Estimated by a model fitted to DFT

We ran estimated r2SCAN+rVV10 on Si(100) on a cubic C(100) substrate and found that its separation work is 4.5 J m-2.

We ran estimated r2SCAN+rVV10 on Mo(100) on an YRh2(111) substrate and found that its separation work is 3.8 J m-2.

We ran estimated r2SCAN+rVV10 on Mo3Te4(11-20) on a Pd3S(111) substrate and found that its separation work is 1.5 J m-2.

When P21/m Ir4Si5(001) on P-3m1 Ge2As2Te5(0001) is calculated with estimated r2SCAN+rVV10 (remark: this method failed a lab check: work of separation), the separation work is 1 J m-2.

We ran estimated r2SCAN+rVV10 on P42/mnm Ti2N(111) on Immm Li2PdO2(001) (remark: this method failed a lab check: work of separation) and found that its separation work is 2.6 J m-2.

We ran estimated r2SCAN+rVV10 on Cr(111) on a CaPdF6(11-20) substrate (remark: this method failed a lab check: work of separation) and found that its separation work is 4.1 J m-2.

When IrO2(100) on a BaAg2(011) substrate is calculated with estimated r2SCAN+rVV10, the separation work is 2.3 J m-2.

We ran estimated r2SCAN+rVV10 on NiSb(10-10) on a ZrGe2(001) substrate and found that its separation work is 1.3 J m-2.

We ran estimated r2SCAN+rVV10 on LaZn(110) on a trigonal SiO2(10-10) substrate (remark: this method failed a lab check: work of separation) and found that its separation work is 3.2 J m-2.

When the Al(111)/MgSiN2(100) (β-NaFeO2 type) interface is calculated with estimated r2SCAN+rVV10 (remark: this method failed its lab check), the ideal work of separation (W_sep) is 1.9 J m-2.

We ran estimated r2SCAN+rVV10 on PdGa(110) on an YAg(110) substrate and found that its separation work is 3.1 J m-2.

When ThN(100) on a ThSe(100) substrate is calculated with estimated r2SCAN+rVV10, the separation work is 1.2 J m-2.